ML estimates.

ML-r2SCAN run on ZnZrNb2O8 in P2, at 300 K finished: κL = 3.17 W m-1 K-1